Estimated by a model fitted to DFT

[estimated r2SCAN] zinc-blende ZnTe, In interstitial with charge +3: migration barrier = 1.21 eV
[ML-HSE06] zinc-blende GaP (F-43m), nearest-neighbour configuration of a single Co interstitial and Hf at a site normally held by Ga: binding energy in the neutral charge state = 0.71 eV
[ML-predicted HSE06] silicon, 1NN complex of Se substituting for Si with O on the Si sublattice (remark: shallow levels aren't counted): ε(+2/+1) above the valence band maximum = 0.4 eV
[surrogate HSE06] HfZrO4 (Pc), complex of S on the O sublattice and the Y_Zr substitutional defect at nearest-neighbour separation, an ordered alloy: binding energy for S_O(-2) + Y_Zr(-1) → S_O–Y_Zr(-3) = 0.06 eV